Properties predicted by machine learning for possibly hypothetical materials (not simulated directly).

With ML-r2SCAN+rVV10, we obtain for the ZrSiTe–1L-ZrNCl interface an unrelaxed work of adhesion of 0.22 J/m^2.
With ML-r2SCAN+rVV10, we obtain for Cs2ZnSnI4Cl2 in P21 a valence-band hole effective mass of 0.60 m₀.
With ML-DFT-r2SCAN, we obtain for the orthorhombic TaTiGdZnO$_7$ (121) surface in Imma, no. 74 an ionization potential (IP) of 6.66 eV.
With ML-DFT-r2SCAN, we obtain for neutral $\mathrm{V_{O}}$ in orthorhombic TiGeO$_4$ in Pmn2$_1$, no. 31 (oxygen chemical potential at its upper limit) a defect formation enthalpy ΔH$_f$ of 4.55 eV.
Calculations on IrO2 on AlN(10-10) with ML-DFT-r2SCAN yield an interfacial energy σ of -1.46 J/m^2.
With ML-r2SCAN+rVV10, we obtain for the triclinic GaCoBrCl$_4$ (102) surface in P$\bar{1}$, no. 2 a specific surface energy of 0.19 J/m^2.
With ML-r2SCAN+rVV10, we obtain for the Pnma SrGd$_2$O$_4$(100)/Fm$\bar{3}$m ZrN(100) interface (remark: this method failed a lab check) a work of separation of 1.10 J/m^2.
With ML-DFT-r2SCAN, we obtain for monoclinic TaBaH$_7$ in P2$_1$, no. 4 a valence-band hole effective mass of 1.13 m₀.
Calculations on amorphous 29Al$_2$O$_3$–46.5HfO$_2$–24.5SiO$_2$ (mol%) with ML-DFT-r2SCAN (remark: a learned potential made the glass) yield a DC dielectric constant of 10.8.
Calculations on Fm$\bar{3}$m K$_2$SnCl$_6$(110)/R$\bar{3}$c In$_5$Cl$_9$(10$\bar{1}$1) with ML-r2SCAN+rVV10 with HSE06 band edges yield a valence band discontinuity ΔE$_v$ (positive if higher in K$_2$SnCl$_6$) of -1.21 eV.
Calculations on orthorhombic Ce$_2$Sr$_4$Ba$_3$As$_8$ in Imma, no. 74 (temperature: 300) with ML-r2SCAN+rVV10 yield a direction-averaged phonon thermal conductivity of the isotopically pure crystal at 300 K from the Boltzmann transport equation with r2SCAN of 1.90 W/m·K.
With ML-DFT-r2SCAN, we obtain for rhombohedral Na$_2$GeC$_2$O$_6$ in R$\bar{3}$, no. 148 an average electron effective mass of 1.23 m₀.
Calculations on a film of Fe(110) on TiO2-terminated SrTiO$_3$(001) with ML-r2SCAN+rVV10 with HSE06 band edges yield an n-SBH of 0.23 eV.
With ML-r2SCAN+rVV10, we obtain for cubic HfNaRbTeO$_6$ in F$\bar{4}$3m, no. 216 an E$_{form}$ of -2.27 eV per atom.
With ML-DFT-r2SCAN, we obtain for hexagonal Au$_3$Cu$_2$Y$_3$ in P$\bar{6}$2m, no. 189 an electrical resistivity at 300 K of 35.1 μΩ-cm.
With ML-DFT-HSE06, we obtain for the (110) surface of Cs4SrHg3F12 in Im-3m (from the bulk band edges) an ionization potential (IP) of 7.22 eV.